Machine-learning estimates, not calculations

α-Al2O3 (R-3c), Mg on Al's site next to Mg on Al's site by ML-estimated HSE06 hybrid DFT => association energy for Mg_Al⁻¹ + Mg_Al⁻¹ -> (Mg_Al-Mg_Al)⁻² (positive = bound) -0.51 eV
zinc-blende cadmium telluride (F-43m), potassium–antimony defect pair (K_Cd–Sb_Cd) by estimated HSE06 hybrid DFT => association energy for K_Cd⁻¹ + Sb_Cd⁺¹ -> (K_Cd-Sb_Cd)⁰ (positive = bound) 0.38 eV
wurtzite GaN (P63mc), Li on Ga's site next to interstitial Na by ML-HSE06 hybrid DFT => association energy for Li_Ga⁰ + Naᵢ⁺¹ -> (Li_Ga-Naᵢ)⁺¹ (positive = bound) 0.62 eV
rhombohedral lanthanum aluminate, boron–strontium defect pair (B_Al–Sr_La) by surrogate HSE06 hybrid DFT (remark: shallow levels aren't counted) => charge-state transition level (+1/0) referenced to the VBM 0.51 eV
rhombohedral yttrium oxyfluoride, diffusion of interstitial calcium, q = +2 by ML-HSE06 hybrid DFT => migration barrier 1.9 eV
polar orthorhombic hafnium oxide (Pca2₁), vacancy–nickel defect pair (Vac_Hf–Niᵢ) by ML-estimated HSE06 hybrid DFT (remark: shallow levels aren't counted) => charge-state transition level (+2/0) referenced to the VBM 1.63 eV
zinc-blende ZnS, antimony–silicon defect pair (Sb_Zn–Si_Zn) by ML-predicted HSE06 hybrid DFT => association energy for neutral defects (positive = bound) 0.61 eV
4H-silicon carbide, magnesium–sodium defect pair (Mg_C–Naᵢ) by surrogate HSE06 hybrid DFT (remark: shallow levels aren't counted) => charge-state transition level (+1/0) referenced to the VBM 1.08 eV
α-quartz silica (P3₂21), arsenic–sodium defect pair (As_Si–Na_Si) by estimated HSE06 hybrid DFT => association energy for As_Si⁺¹ + Na_Si⁺¹ -> (As_Si-Na_Si)⁺² (positive = bound) 0.29 eV
tetragonal germanium dioxide, calcium–oxygen defect pair (Ca_Ge–O_Ge) by ML-estimated HSE06 hybrid DFT => association energy for Fermi level in the middle of the gap (positive = bound) 1.76 eV
monoclinic ZrO2 (P21/c), Y on Zr's site next to interstitial Cl by surrogate HSE06 hybrid DFT => association energy for neutral defects (positive = bound) 2.48 eV
HfSiO4 (I41/amd), B on Si's site next to Be on Hf's site by ML-estimated HSE06 hybrid DFT => association energy for B_Si⁻¹ + Be_Hf⁻² -> (B_Si-Be_Hf)⁻³ (positive = bound) -0.7 eV
bixbyite indium oxide, calcium–fluorine defect pair (Ca_In–Fᵢ) by ML-estimated HSE06 hybrid DFT => association energy for Ca_In⁰ + Fᵢ⁰ -> (Ca_In-Fᵢ)⁰ (positive = bound) 0.84 eV
CuAu-I ordered InGaAs2 (P-4m2), Mg on In's site next to Re on In's site, an ordered alloy by ML-predicted HSE06 hybrid DFT => association energy for neutral defects (positive = bound) 0.82 eV
diamond-cubic germanium, diffusion of germanium-site titanium via germanium vacancies, q = -1 by ML-predicted HSE06 hybrid DFT => migration barrier 1.44 eV
zinc-blende ZnSe, silver–carbon defect pair (Ag_Zn–Cᵢ) by ML-HSE06 hybrid DFT (remark: shallow levels aren't counted) => charge-state transition level (+1/0) referenced to the VBM 0.98 eV
orthorhombic yttrium fluoride, diffusion of interstitial gold, q = -1 by surrogate r2SCAN meta-GGA => migration barrier 1.02 eV
zinc-blende SiGe, palladium–beryllium defect pair (Pd_Si–Beᵢ), compositionally ordered alloy by ML-predicted HSE06 hybrid DFT (remark: shallow levels aren't counted) => acceptor ionization energy (0/-1) 0.84 eV
monoclinic gallium oxide, strontium–potassium defect pair (Sr_Ga–Kᵢ) by estimated HSE06 hybrid DFT => association energy for Fermi level in the middle of the gap (positive = bound) 0.6 eV
wurtzite zinc oxide, zinc–chromium defect pair (Zn_O–Crᵢ) by estimated HSE06 hybrid DFT (remark: shallow levels aren't counted) => charge-state transition level (+6/+4) referenced to the VBM 0.38 eV
silicon-I, phosphorus–copper defect pair (P_Si–Cuᵢ) by ML-predicted HSE06 hybrid DFT => association energy for P_Si⁺¹ + Cuᵢ⁺¹ -> (P_Si-Cuᵢ)⁺² (positive = bound) -0.46 eV
cubic indium phosphide (F-43m), oxygen–vacancy defect pair (O_P–Vac_In) by ML-predicted HSE06 hybrid DFT => association energy for O_P⁺¹ + Vac_In⁻² -> (O_P-Vac_In)⁻¹ (positive = bound) 1.75 eV
cubic Y2O3 (Ia-3), vacancy of O next to interstitial Li by ML-estimated HSE06 hybrid DFT => association energy for Vac_O⁺² + Liᵢ⁺¹ -> (Vac_O-Liᵢ)⁺³ (positive = bound) -0.47 eV
diamond (carbon), arsenic–sodium defect pair (As_C–Naᵢ) by surrogate HSE06 hybrid DFT (remark: shallow levels aren't counted) => acceptor ionization energy (0/-1) 5.01 eV
zinc-blende gallium arsenide, selenium–tin defect pair (Se_As–Sn_Ga) by ML-HSE06 hybrid DFT => association energy for Fermi level at the valence band maximum (positive = bound) -0.48 eV
magnesium oxide (MgO) (Fm-3m), antimony–vacancy defect pair (Sb_Mg–Vac_O) by estimated HSE06 hybrid DFT => association energy for neutral defects (positive = bound) 1.77 eV
zircon (ZrSiO₄), lithium–rhenium defect pair (Li_Si–Re_Si) by ML-predicted HSE06 hybrid DFT => association energy for Li_Si⁻³ + Re_Si⁻¹ -> (Li_Si-Re_Si)⁻⁴ (positive = bound) -0.66 eV
Si2N2O (Cmc21), Ba on Si's site next to S on O's site by ML-predicted HSE06 hybrid DFT => association energy for Ba_Si⁺¹ + S_O⁰ -> (Ba_Si-S_O)⁺¹ (positive = bound) 2.84 eV
TaN (P-6m2), Se migration by the vacancy mechanism, WC-type, on Ta's site, paired with a vacancy of Ta by ML-r2SCAN meta-GGA => migration barrier 3.77 eV
antiferrodistortive strontium titanate, lanthanum–cobalt defect pair (La_Ti–Coᵢ) by ML-HSE06 hybrid DFT => association energy for Fermi level at the conduction band minimum (positive = bound) 0.15 eV
anatase (titanium dioxide), chlorine–vacancy defect pair (Cl_O–Vac_O) by ML-predicted HSE06 hybrid DFT => association energy for Cl_O⁺¹ + Vac_O⁺² -> (Cl_O-Vac_O)⁺³ (positive = bound) 0.1 eV
HZO (HfZrO₄) (Pc), aluminum–phosphorus defect pair (Al_Zr–P_Hf), compositionally ordered alloy by ML-predicted HSE06 hybrid DFT => association energy for Fermi level at the host's own trapped hole's level (positive = bound) 0.61 eV